Surrogate-model predictions

* monoclinic HfO2, nearest-neighbor pair of substitutional Na on the Hf sublattice and Ca in place of one Hf atom: ML-HSE06 fixed-charge binding energy for Ca_Hf(0) + Na_Hf(-1) → Ca_Hf–Na_Hf(-1) 1.14 eV